Machine-learning estimates, not calculations

V (110)/Fe3Al2Si4 (010) interface | estimated r2SCAN+rVV10 | work of separation (WoS) 3.82 J m-2
Fd-3m LuIr2(100) on Pnma NaMgF3(010) | estimated r2SCAN+rVV10 (remark: this method failed a lab check: work of separation) | work of separation (WoS) 1.41 J m-2
R-3m Sb(01-15) on Pbcn Mo2C(010) | estimated r2SCAN+rVV10 | work of separation (WoS) 2.42 J m-2
TiC (100)/KLaS2 (10-14) interface | estimated r2SCAN+rVV10 (remark: this method failed a lab check: work of separation) | work of separation (WoS) 0.58 J m-2
Ir (111)/Cs2S (100) interface | estimated r2SCAN+rVV10 (remark: this method failed a lab check: work of separation) | work of separation (WoS) 0.77 J m-2
AlF3 (11-20)/ScAlN2 (110) [wurtzite (10-10)] interface | estimated r2SCAN+rVV10 | work of separation (WoS) 2.32 J m-2
KLaO2 (0001)/CeO2 (111) interface | estimated r2SCAN+rVV10 | work of separation (WoS) 0.43 J m-2
NdPt2 (111)/Cr (100) interface | estimated r2SCAN+rVV10 | work of separation (WoS) 3.1 J m-2
P63/mcm Ti5Si3(10-10) on Pm-3n Nb3Sn(100) | estimated r2SCAN+rVV10 | work of separation (WoS) 3.9 J m-2
La2GeI2 (0001)/YOF (0001) interface | estimated r2SCAN+rVV10 | work of separation (WoS) 0.18 J m-2
WP2 (010)/TiSi (110) interface | estimated r2SCAN+rVV10 | work of separation (WoS) 2.31 J m-2
P-43n Ag3PO4(110) on P-1 HfZrO4(001) [baddeleyite (001)] | estimated r2SCAN+rVV10 | work of separation (WoS) 1.19 J m-2
Re (0001) deposited on calcite-type CaCO3 (10−14) | estimated r2SCAN+rVV10 (remark: this method failed a lab check: a work of adhesion's change between two substrates) | interfacial cleavage energy 0.97 J m-2
FeNi (001)/rhombohedral Al2O3 (01-12) interface | estimated r2SCAN+rVV10 (remark: this method failed a lab check: work of separation) | work of separation (WoS) 1.68 J m-2
Pd (001) deposited on pseudobrookite-type Ta3N5 (110) | estimated r2SCAN+rVV10 (remark: this method failed its lab check) | interfacial cleavage energy 2.16 J m-2
Er (0001)/Hf2Ge (112) interface | estimated r2SCAN+rVV10 | work of separation (WoS) 3.03 J m-2
Ti5Se4 (110)/NbPd3 (001) interface | estimated r2SCAN+rVV10 | work of separation (WoS) 2.08 J m-2
AlB2 (0001)/ScB2 (0001) interface | estimated r2SCAN+rVV10 | work of separation (WoS) 4.58 J m-2
ZrRh3 (111)/Co2FeAl (110) interface | estimated r2SCAN+rVV10 | work of separation (WoS) 4.31 J m-2
rhombohedral Ga2O3 (01-12)/MgB9N (0001) interface | estimated r2SCAN+rVV10 | work of separation (WoS) 2.11 J m-2
Pm-3m LaZn(100) on I4/mmm TiAl3(001) | estimated r2SCAN+rVV10 | work of separation (WoS) 3.05 J m-2
P4/nmm BaHBr(001) on F-43m HoAuSn(110) | estimated r2SCAN+rVV10 | work of separation (WoS) 0.61 J m-2
PbI2 (0001) [4H polytype]/GaAs (111)B interface | estimated r2SCAN+rVV10 | work of separation (WoS) 0.21 J m-2
TiAl (101) deposited on K2NiF4-type Sr2TiO4 (001) | estimated r2SCAN+rVV10 (remark: this method failed a lab check: a work of adhesion's change between two substrates) | interfacial cleavage energy 1.26 J m-2
Pm-3m KMgH3(100) on Pnma SrSnO3(010) | estimated r2SCAN+rVV10 | work of separation (WoS) 1.21 J m-2
Fd-3m YPt2(100) on Pna21 MgGeN2(010) | estimated r2SCAN+rVV10 (remark: this method failed a lab check: work of separation) | work of separation (WoS) 2.65 J m-2
V (110)/SrHCl (001) interface | estimated r2SCAN+rVV10 (remark: this method failed a lab check: work of separation) | work of separation (WoS) 0.69 J m-2
Ta (100)/Ni3Sn4 (100) interface | estimated r2SCAN+rVV10 | work of separation (WoS) 4.11 J m-2
Tc (10-10)/Cu3Sn (021) interface | estimated r2SCAN+rVV10 | work of separation (WoS) 4 J m-2
SrPd5 (10-10)/ScSe (100) interface | estimated r2SCAN+rVV10 | work of separation (WoS) 2.77 J m-2
TiO (201)/Al (100) interface | estimated r2SCAN+rVV10 | work of separation (WoS) 2.05 J m-2
CuAlSe2 (110)/Cu2SiSe3 (010) interface | estimated r2SCAN+rVV10 | work of separation (WoS) 1.2 J m-2